Approximate values: calculated results with some random noise added.

In the case of Ti alloyed with I (T = 500 K), the free energy of segregation to grain boundaries from approximate DFT (r2SCAN) is -0.4 eV.
If you need the free energy of segregation to grain boundaries for Ta in Rh at 550 K, approximate DFT (r2SCAN) gives about -0.3 eV.
The approximate DFT (r2SCAN) prediction for the free energy of segregation to grain boundaries of In in Mo at 750 K is about -0.78 eV.
At the approximate DFT (r2SCAN) level, the free energy of segregation to grain boundaries for Si dissolved in Co (hcp) at 850 K is about -0.35 eV.
Applied to Pd alloyed with Rh (T = 900 K), approximate DFT (r2SCAN) gives the free energy of segregation to grain boundaries as about -0.15 eV.
